Formula & Symmetry & Case & Method & Remark & Result \\
\hline
cesium hafnium fluoride (Cs3HfF7) & Cm, no. 8 & - & ML-HSE06 & - & low-frequency dielectric constant 7.8 \\
Al2Ga4Cu6Ni3 intermetallic & Pnma, no. 62 & - & ML-r²SCAN & - & formation energy per atom -0.24 eV per atom \\
a-Se-S-Ge (34 at.% S and 19 at.% Ge, balance Se) & - & - & ML-r²SCAN & a learned potential made the glass & ε(0) 6.45 \\
titanium tungsten carbide (Ti2W2C3) & Cmmm, no. 65 & C vacancy diffusion, path: the easiest & ML-r2SCAN on a learned potential's paths & - & migration energy barrier 3.26 eV \\
lutetium neptunium uranium oxide (Lu2NpUO8) & Pca2_1, no. 29 & - & ML-r²SCAN & - & modulus of rigidity 78 GPa \\
CrTiTaO6 & P-421m & - & ML-r2SCAN+U & - & predicted bandgap 2.15 eV \\
barium iron oxide (Ba3Fe4O9) & R-3m, no. 166 & neutral Ba-site vacancy, Ba-rich & ML-r²SCAN & - & E_f 7.54 eV \\
Ta3Ir intermetallic & Fm-3m, no. 225 & neutral Ta-site vacancy, Ta-rich & ML-r²SCAN & - & E_f 2.77 eV \\
AsGaPZn & Cc, no. 9 & - & ML-r²SCAN & - & low-frequency dielectric constant 13.7 \\
tin magnesium oxide (SnMgO3) & C2/c, no. 15 & - & ML-r2SCAN+U & without LO-TO splitting & ω_max(Γ) 724 1/cm \\
BGa2O12P3 & P2_1/c, no. 14 & - & ML-r²SCAN & - & bulk modulus B 87 GPa \\
As4CuIS3 & Cmce, no. 64 & - & ML-r2SCAN+rVV10 & - & bulk modulus B 19.2 GPa \\
Ba0.5Pb0.5Hf0.75Sn0.25O3/KTaO3 on SrHf0.5Ti0.5O3(001) & - & - & an ML model of a dielectric-dependent hybrid + spin-orbit coupling & this method failed a lab check & hole barrier from Ba0.5Pb0.5Hf0.75Sn0.25O3 into KTaO3 0.56 eV \\
tantalum oxide (Ta2O5) & C2/c, no. 15 & Hf substituting for Ta, in the growth that favours it most & ML-r2SCAN with HSE06 band edges & further charges may be stable & formation energy with the Fermi level at midgap 0.25 eV \\
Zr & P6/mmm, no. 191 & dilute Sc dopant & ML-r²SCAN & - & enthalpy of solution from the pure element -0.03 eV \\
indium aluminum arsenide (InAl4As5) & C2, no. 5 & - & ML-r2SCAN and r2SCAN+rVV10 & - & high-frequency relative permittivity 8.8 \\
cesium francium telluride (CsFrTe) & P4/nmm, no. 129 & (001) slab & ML-r2SCAN+rVV10 & - & VBM depth below vacuum 2.89 eV \\
film of Nd2O3 (0001) on tetragonal PbTiO3 (210) & - & - & ML-r2SCAN+rVV10 with HSE06 band edges & 4f levels left out & hole barrier from Nd2O3 into PbTiO3 -0.86 eV \\
ScRh3 (111)/Si (100), fit 3 & - & - & ML-r2SCAN+rVV10 & this method failed a lab check & work of separation per unit area 4.17 J m⁻² \\
zirconium titanium iodide (ZrTiI4) & P2/m, no. 10 & (001) slab & ML-vdW-DF3-opt2 & - & specific surface energy 0.09 J m⁻² \\
Lu on In2AsP(001) & - & - & ML-r²SCAN & - & γ_int -3.18 J m⁻² \\
a-Si-Te (38 at.% Te, balance Si) & - & - & ML-r2SCAN with HSE06's shift & a learned potential made the glass; this method failed a lab check & predicted optical band gap Eg from the Tauc plot 1.04 eV \\
O11S4Tm2 & C2/c, no. 15 & - & ML-r2SCANh & - & low-frequency dielectric constant 8.2 \\
PSeBr & P21/c & - & ML-r2SCAN+rVV10 & - & modulus of rigidity 8.1 GPa \\